HfCu3Te2Pd2 (P-43m) | ML-r2SCAN+rVV10 | bulk modulus divided by modulus of rigidity: 3.9
LiTa4Te4Bi4 (F-43m) | ML-DFT-r2SCAN | imaginary part of the dielectric function at 633 nm: 10
RhAgCdSi (F-43m, no. 216) | ML-DFT-r2SCAN | v$_F$,rms: 8 ×10⁵ m/s
La$_2$PtPd$_3$Ga$_4$ (P-4m2, no. 115) | ML-DFT-r2SCAN | VLT (10 nm film): 36 %